Output of a DFT surrogate for materials that may not exist (not simulated directly):

According to ML-DFT-r2SCAN, tetragonal YAl(PO4)2 (space group I-4m2) has a maximum longitudinal piezoelectric strain coefficient of 1.7 pC/N.
At the ML-DFT-r2SCAN level, Ni2(SeO4)(TeO3) (space group P21) shows a maximum longitudinal piezoelectric strain coefficient of 8.7 pC/N.
According to ML-DFT-r2SCAN, CaLaGaB2O7 (space group Cmm2) has a maximum longitudinal piezoelectric strain coefficient of 2.3 pC/N.
According to ML-r2SCAN and HSE06, rhombohedral Sr3Gd4O9 (space group R3) has a maximum longitudinal piezoelectric strain coefficient of 4.7 pC/N.
According to ML-DFT-r2SCAN, tetragonal ZnCN2 (space group I-4m2) has a maximum longitudinal piezoelectric strain coefficient of 4.9 pC/N.
According to ML-DFT-r2SCAN, trigonal Y6ZnGe2S14 (space group P3) has a maximum longitudinal piezoelectric strain coefficient of 60.7 pC/N.
At the ML-DFT-r2SCAN level, cubic Fr3(NH3)4F3 (space group I-43d) shows a maximum longitudinal piezoelectric strain coefficient of 2.7 pC/N.
At the ML-DFT-r2SCAN level, cubic TaPtAs (space group F-43m) shows a maximum longitudinal piezoelectric strain coefficient of 2.0 pC/N.
According to ML-r2SCAN+rVV10 and r2SCAN, cubic SiAs4S8 (space group F-43m) has a maximum longitudinal piezoelectric strain coefficient of 14.5 pC/N.
According to ML-DFT-r2SCAN, trigonal ScAlTeO6 (space group P312) has a maximum longitudinal piezoelectric strain coefficient of 1.0 pC/N.
At the ML-r2SCAN+rVV10 and r2SCAN level, rhombohedral ordered GeSbTe0.5S4.5Ir3 (space group R3m) shows a maximum longitudinal piezoelectric strain coefficient of 2.3 pC/N.
According to ML-DFT-r2SCAN, tetragonal Sc2ZrWO8 (space group I-4) has a maximum longitudinal piezoelectric strain coefficient of 15.5 pC/N.
According to ML-r2SCAN+rVV10 and r2SCAN, rhombohedral Sb2TeS2 (space group R3m) has a maximum longitudinal piezoelectric strain coefficient of 51.1 pC/N.
At the ML-r2SCAN+rVV10 and r2SCAN level, NiP2O6 (space group C2) shows a maximum longitudinal piezoelectric strain coefficient of 3.5 pC/N.
According to ML-DFT-r2SCAN, monoclinic C11H14O2S (space group P21) has a maximum longitudinal piezoelectric strain coefficient of 5.4 pC/N.
At the ML-DFT-r2SCAN level, hexagonal Dy3CuSnS7 (space group P63) shows a maximum longitudinal piezoelectric strain coefficient of 17.0 pC/N.
At the ML-DFT-r2SCAN level, triclinic Gd2Y2Tm2Al2O11 (space group P1) shows a maximum longitudinal piezoelectric strain coefficient of 2.0 pC/N.
At the ML-r2SCAN and HSE06 level, triclinic Gd3In5O12 (space group P1) shows a maximum longitudinal piezoelectric strain coefficient of 1.2 pC/N.
At the ML-DFT-r2SCAN level, tetragonal YNaMgCl6 (space group P42nm) shows a maximum longitudinal piezoelectric strain coefficient of 1.4 pC/N.
At the ML-DFT-r2SCAN level, rhombohedral MgMnTi2O6 (space group R3) shows a maximum longitudinal piezoelectric strain coefficient of 1.6 pC/N.
According to ML-r2SCAN+U and PBEsol+U, triclinic Tm5V4O16 (space group P1) has a maximum longitudinal piezoelectric strain coefficient of 5.7 pC/N.
At the ML-DFT-r2SCAN level, Zn2Sn2SbAs3 (space group C2) shows a maximum longitudinal piezoelectric strain coefficient of 1.4 pC/N.
According to ML-r2SCAN+rVV10 and r2SCAN, rhombohedral In4ZrSe2S6 (space group R3m) has a maximum longitudinal piezoelectric strain coefficient of 4.0 pC/N.
At the ML-DFT-r2SCAN level, rhombohedral La4Ti3O12 (space group R32) shows a maximum longitudinal piezoelectric strain coefficient of 20.5 pC/N.